## tetragonal zinc fluoride (P4_2/mnm), S on the F site (SF)
ML-r2SCAN with HSE06 band edges results
remark: further charges may be stable
charge-state transition level (0/1+) referenced to the VBM: 1.77 eV

## hexagonal ordered MgSe0.5S0.5 (P-6m2), S vacancy (VS)
ML-DD-RSH-CAM results
remark: further charges may be stable
charge-state transition level (0/1+) referenced to the VBM: 2.58 eV